{"compound": "WNi₄–AlAs(001) interface", "method": "ML-r²SCAN with HSE06 band edges", "remark": "this method failed a lab check", "φBn [eV]": 1.0}
{"compound": "Cu₃Fe₂O₆", "space_group": "P-1", "method": "ML-r²SCAN+U", "remark": "without LO-TO splitting", "highest Γ-point phonon frequency [cm^-1]": 638}